Q: What does ML-DFT-r2SCAN give for Y2AuPd2 (P4/mbm)?
A: The absorption cross section per particle volume (C_abs/V) for a small sphere immersed in water, 400 to 700 nm is 21.1 μm²/μm³.

Task: estimate the ML-DFT-r2SCAN result for CaMn4SnSb2O (P4/mmm).
Answer: absorption cross section per particle volume (C_abs/V) for a small sphere immersed in water, 400 to 700 nm 13.9 μm²/μm³

Q: What does ML-DFT-r2SCAN give for Mg23In6GePt2 (Pmm2)?
A: The absorption cross section per particle volume (C_abs/V) for a small sphere immersed in water, 400 to 700 nm is 9.4 μm²/μm³.

Task: estimate the ML-DFT-r2SCAN result for NbCo3Ni5IrPt4 (F-43m).
Answer: absorption cross section per particle volume (C_abs/V) for a small sphere immersed in water, 400 to 700 nm 10.9 μm²/μm³

Q: What does ML-DFT-r2SCAN give for DyCu4Pd (F-43m)?
A: The absorption cross section per particle volume (C_abs/V) for a small sphere immersed in water, 400 to 700 nm is 18.0 μm²/μm³.

Task: estimate the ML-r²SCAN+U result for AcCr2PbO6 (P-6m2).
Answer: absorption cross section per particle volume (C_abs/V) for a small sphere immersed in water, 400 to 700 nm 3.15 μm²/μm³

Task: estimate the ML-DFT-r2SCAN result for Hf2Zn9Bi6Pd13 (I-4m2).
Answer: absorption cross section per particle volume (C_abs/V) for a small sphere immersed in water, 400 to 700 nm 16.5 μm²/μm³

Task: estimate the ML-r²SCAN+rVV10 result for Y6PdSe5 (C2/m).
Answer: absorption cross section per particle volume (C_abs/V) for a small sphere immersed in water, 400 to 700 nm 29.0 μm²/μm³

Q: What does ML-DFT-r2SCAN give for Mn2Pt5Ga (Cmmm)?
A: The absorption cross section per particle volume (C_abs/V) for a small sphere immersed in water, 400 to 700 nm is 10.9 μm²/μm³.

Q: What does ML-DFT-r2SCAN give for Y3Mg3Rh2Au (P-62m)?
A: The absorption cross section per particle volume (C_abs/V) for a small sphere immersed in water, 400 to 700 nm is 17.5 μm²/μm³.

Q: What does ML-DFT-r2SCAN give for LaTi2Ag4Sn4 (Immm)?
A: The absorption cross section per particle volume (C_abs/V) for a small sphere immersed in water, 400 to 700 nm is 12.9 μm²/μm³.

Q: What does ML-DFT-r2SCAN give for Nb3Ru4Si (R-3m)?
A: The absorption cross section per particle volume (C_abs/V) for a small sphere immersed in water, 400 to 700 nm is 6.89 μm²/μm³.

Q: What does ML-DFT-r2SCAN give for Zr3Zn2In (P4/mmm)?
A: The absorption cross section per particle volume (C_abs/V) for a small sphere immersed in water, 400 to 700 nm is 14.7 μm²/μm³.

Task: estimate the ML-DFT-r2SCAN result for Ta3MnV2Zn6Ag4 (P21/m).
Answer: absorption cross section per particle volume (C_abs/V) for a small sphere immersed in water, 400 to 700 nm 13.2 μm²/μm³

Q: What does ML-DFT-r2SCAN give for Zr2Cu7Al3 (P2/m)?
A: The absorption cross section per particle volume (C_abs/V) for a small sphere immersed in water, 400 to 700 nm is 18.3 μm²/μm³.

Task: estimate the ML-DFT-r2SCAN result for Ge6BPt2C3 (P1).
Answer: absorption cross section per particle volume (C_abs/V) for a small sphere immersed in water, 400 to 700 nm 10.5 μm²/μm³

Q: What does ML-DFT-r2SCAN give for Ta3N (Pnma)?
A: The absorption cross section per particle volume (C_abs/V) for a small sphere immersed in water, 400 to 700 nm is 11.6 μm²/μm³.

Q: What does ML-DFT-r2SCAN give for CaZnIn6 (P4/mmm)?
A: The absorption cross section per particle volume (C_abs/V) for a small sphere immersed in water, 400 to 700 nm is 8.59 μm²/μm³.

Task: estimate the ML-DFT-r2SCAN result for Ni6SnB2 (C2/m).
Answer: absorption cross section per particle volume (C_abs/V) for a small sphere immersed in water, 400 to 700 nm 19.7 μm²/μm³

Q: What does ML-DFT-r2SCAN give for Zr6CuNiGe4 (Ibam)?
A: The absorption cross section per particle volume (C_abs/V) for a small sphere immersed in water, 400 to 700 nm is 14.1 μm²/μm³.

Task: estimate the ML-DFT-r2SCAN result for RhPtMgAl (F-43m).
Answer: absorption cross section per particle volume (C_abs/V) for a small sphere immersed in water, 400 to 700 nm 21.4 μm²/μm³

Task: estimate the ML-DFT-r2SCAN result for MgIr5Ge4 (P4/mmm).
Answer: absorption cross section per particle volume (C_abs/V) for a small sphere immersed in water, 400 to 700 nm 15.4 μm²/μm³

Q: What does ML-DFT-r2SCAN give for CeYAl4Fe4Mo2 (R-3m)?
A: The absorption cross section per particle volume (C_abs/V) for a small sphere immersed in water, 400 to 700 nm is 13.7 μm²/μm³.

Task: estimate the ML-DFT-r2SCAN result for Hf3Co7As4 (P4mm).
Answer: absorption cross section per particle volume (C_abs/V) for a small sphere immersed in water, 400 to 700 nm 12.7 μm²/μm³